Compound & Space group & System & Method & Remark & Result \\
\hline
hexagonal Co(0001) contact on tetragonal AgInS2(101) & - & - & ML-r2SCAN+rVV10 with HSE06 band edges & this method failed a lab check & electron barrier height 0.11 eV \\
HfB2/BeTe(001) Schottky junction & - & - & ML-r²SCAN & - & interfacial energy σ 1.93 J/m² \\
Ca2SnTe4 & R-3m & (0001) surface, from the bulk band edges & ML-HSE & - & valence band maximum below the vacuum level 6.00 eV \\
magnesium strontium oxide (Mg5SrO6) & C2/m, #12 & - & ML-r2SCAN+U & without LO-TO splitting & highest phonon wavenumber at q = 0 (without LO–TO splitting) 626 1/cm \\
indium tin iodide (In2SnI8) & C2/m, #12 & (201) surface & ML-r2SCAN+rVV10 & - & surface energy per unit area 0.13 J/m² \\
Ta0.63Ge0.24La0.09Nb0.04O2.29 glass & - & - & ML-r2SCAN+rVV10 & a learned potential made the glass & elastic modulus 81 GPa \\
Cl8 Cs3 Sc8 Se8 Zr4 & P321, #150 & - & ML-r²SCAN & - & enthalpy of formation -1.89 eV atom⁻¹ \\
calcium lead telluride (CaPbTe2) & Fd-3m, #227 & La-on-Ca substitution (LaCa) & ML-DD-RSH-CAM & further charges may be stable & donor level (0/+1) above Ev 2.02 eV \\
Im-3m W(110) on P-3m1 La2O3(01-11) & - & - & ML-r2SCAN+rVV10 with HSE06 band edges & this method failed a lab check & electron barrier height 1.67 eV \\
amorphous SiO2/HfO2 with an oxide layer of 50% In and 50% Rb & - & - & ML-r²SCAN & a learned potential made the glass; this method failed a lab check; the HfO2 is largely crystalline & ΔVth -1.204 V \\
Cd0.6875Mg0.3125S/In0.4375Al0.5625As0.1875P0.8125 heterostructure, strained to GaAs (001) & - & - & ML-HSE06 + spin-orbit coupling & this method failed a lab check & Ec(second layer) - Ec(first layer) 0.54 eV \\
Mg0.62Zn0.15Ge0.12Ga0.11O1.18 glass & - & - & ML-r2SCAN+rVV10 & a learned potential made the glass & elastic modulus 113 GPa \\